Estimated by a model fitted to DFT

| Compound | Functional | Interfacial work of separation [J/m²] |
|---|---|---|
| InGaP2(112) [P-4m2] [zincblende (110)] grown on VFeSb(110) [F-43m] | ML-predicted r2SCAN+rVV10 | 2.52 |